Estimated by a model fitted to DFT

surrogate r2SCAN+rVV10 predicts that P63/mmc Ho(10-11) on I41/amd YVO4(100) (remark: this method failed a lab check: work of separation) has a work of separation per unit area of 2.44 J/m².
surrogate r2SCAN+rVV10 predicts that F-43m InAs(100) on Fm-3m MgSe(100) has a work of separation per unit area of 0.42 J/m².